Estimated by a model fitted to DFT

According to ML-estimated HSE06, the nearest-neighbour pair of substitutional Fe on the Al site and one Fe atom in place of a host Al atom in wurtzite AlN (P63mc) has a defect-pair binding energy for Fe_Al(0) + Fe_Al(+1) → Fe_Al–Fe_Al(+1) of 0.12 eV.

According to surrogate HSE06, a single Ba atom replacing In in the first coordination shell of one F atom in an interstitial position in bixbyite In2O3 (Ia-3) has a binding energy (positive if they attract) (Ba_In(-1) + F_i(-1) → Ba_In–F_i(-2)) of 0.21 eV.

According to estimated HSE06, Zn at a site normally held by Ga directly beside a single Cd atom replacing Ga in wurtzite GaN has a binding energy (positive if they attract) (Cd_Ga(0) + Zn_Ga(0) → Cd_Ga–Zn_Ga(0)) of 0.36 eV.

At the ML-estimated HSE06 level, the nearest-neighbour pair of Te on the O sublattice and Y occupying one Al site in α-Al2O3 shows a binding energy of the pair in charge state +1 of 0.65 eV.